* cubic CdTe2 [Pa-3], hydrogen interstitial: ML-r²SCAN+rVV10 with HSE06 band edges (remark: further charges may be stable) transition level below conduction band (+1/0) 0.7 eV
* orthorhombic BaO3Sr2 [Immm], chlorine on the oxygen site: ML-r²SCAN with HSE06 band edges (remark: further charges may be stable) transition level below conduction band (+1/0) 0.0 eV
* rhombohedral CdPSSc [R3m], sulfur-on-phosphorus antisite defect: ML-r²SCAN+rVV10 with HSE06 band edges (remark: further charges may be stable) transition level below conduction band (+1/0) 0.0 eV
* hexagonal S2Zr [P63mc], niobium on the zirconium site: ML-DD-RSH-CAM (remark: further charges may be stable) transition level below conduction band (+1/0) 0.8 eV